These calculated values have been blurred a little, so none is exact

Within approximate HSE06, a complex of indium replacing a hafnium atom and substitutional sulfur on the oxygen sublattice in monoclinic HfO2 (remark: In_Hf–S_O(+5) can rearrange into a lower defect; In_Hf–S_O(+5) may not be converged; the host may rearrange around S_O(+6); S_O(+6) may not be converged; a level of In_Hf–S_O may be missing) is found to have a binding energy (positive if they attract) (In_Hf(-1) + S_O(+6) → In_Hf–S_O(+5)) of 1.67 eV.